Estimates for ideal, clean interfaces

estimated r2SCAN+rVV10 predicts that MoP(0001) (P6̄m2) on top of BaO(100) (Fm3̄m) (remark: this method failed a lab check: work of separation) has a work of separation of 1.4 J/m².

estimated r2SCAN+rVV10 predicts that CdTe(110) (F4̄3m) on top of CaSnO₃(100) (Pnma) has a work of separation of 0.51 J/m².

estimated r2SCAN+rVV10 predicts that Sn(100) on TiO2-ended BaTiO3(001) (cubic perovskite structure) (remark: this method failed a lab check: a work of adhesion's change between two substrates) has a work of separation of 0.75 J/m².

estimated r2SCAN+rVV10 gives LaZn₅(112̄1) (P6/mmm) on top of TeO₂(101) (P4₁2₁2) (remark: this method failed a lab check: work of separation) a work of separation of 2.2 J/m².